# Machine-learning estimates for known or invented materials

We ran ML-r²SCAN on K2LiBiF6 in Fm-3m and found that its electron effective mass is 1.78 m_e. When rhombohedral Na2TlBiCl6 in R-3 is calculated with ML-r²SCAN+rVV10, the electron effective mass is 0.98 m_e.